Surrogate-model predictions

According to estimated r²SCAN, interstitial W diffusion in TiO2 in P42/mnm, No. 136 (rutile, q=+4) has a migration barrier of 1.63 eV.

According to surrogate r²SCAN, interstitial Fe diffusion in ZrO2 in P42/nmc, No. 137 (tetragonal, q=+2) has a migration barrier of 2.18 eV.